Surrogate-model predictions

orthorhombic HfO2 [Pca21], Al atom occupying a Hf lattice site neighboring a Nb atom occupying a Hf lattice site
functional: ML-estimated HSE06
association energy (isolated defects minus complex) for Al(Hf)^0 + Nb(Hf)^1+ → (Al(Hf)-Nb(Hf))^1+: 0.26 eV

molybdenite (MoS2) [P63/mmc], native Mo interstitial neighboring a Na interstitial defect
functional: surrogate HSE06
remark: shallow levels aren't counted
(2+/3+) CTL below the CBM: 0.98 eV

bixbyite In2O3, H interstitial defect neighboring a H interstitial defect
functional: ML-estimated HSE06
association energy (isolated defects minus complex) for H(i)^1+ + H(i)^1+ → (H(i)-H(i))^2+: -0.28 eV

2H-WS2, B atom occupying a W lattice site neighboring a F interstitial defect
functional: estimated HSE06
association energy (isolated defects minus complex) for B(W)^2- + F(i)^1- → (B(W)-F(i))^3-: -0.71 eV